* monolayer WSe2 on CoSi2(111): ML-r²SCAN+rVV10 work of separation without relaxation 0.38 J/m²
* S₀.₅₉Sb₀.₃₅Ge₀.₀₆ glass: an ML model of a learned potential ρ_mass 3.85 g/cm^3